| Compound | Space group | Case | Theory | Remark | Result |
|---|---|---|---|---|---|
| SnTa2O6 | C2/c | W on Ta's site | ML-DD-RSH-CAM | further charges may be stable | transition level above valence band (+1/0) 1.83 eV |
| Sr₀.₄₇Y₀.₃₄Hf₀.₁₉O₁.₃₆ glass | - | - | ML-r2SCAN | a learned potential made the glass | static dielectric constant 15.9 |